Neural-network predictions for known or invented materials (not first-principles results):

ML-r²SCAN+rVV10 run on amorphous Zr–Sb–Se (31 at.% Zr, 6 at.% Sb and 63 at.% Se) (remark: a learned potential made the glass) finished: mass density = 5.28 g/cc
ML-r²SCAN+rVV10 run on amorphous Si0.62In0.38Ox (remark: a learned potential made the glass) finished: mass density = 3.89 g/cc
ML-r²SCAN+rVV10 run on amorphous In–Si–Te–S (19 at.% In, 51 at.% Si, 20 at.% Te and 10 at.% S) (remark: a learned potential made the glass) finished: mass density = 4.18 g/cc
ML-r²SCAN+rVV10 run on amorphous Al-Y-Zr-O-N (cation ratio Al:Y:Zr = 52:38:10, N/(N+O) = 0.3) (remark: a learned potential made the glass) finished: mass density = 4.24 g/cc
ML-r²SCAN+rVV10 run on amorphous Ge0.69Ba0.31Ox (remark: a learned potential made the glass) finished: mass density = 4.67 g/cc
ML-DFT-r2SCAN run on amorphous Co–Fe–Zr (43 at.% Co, 41 at.% Fe and 16 at.% Zr) (remark: a learned potential made the glass) finished: mass density = 7.94 g/cc
ML-r²SCAN+rVV10 run on amorphous Fe47Al30Ti19Sr4 oxide (remark: a learned potential made the glass) finished: mass density = 4.25 g/cc
ML-r²SCAN+rVV10 run on amorphous Si-Mg-O-N (cation ratio Si:Mg = 80:20, N/(N+O) = 0.19) (remark: a learned potential made the glass) finished: mass density = 2.59 g/cc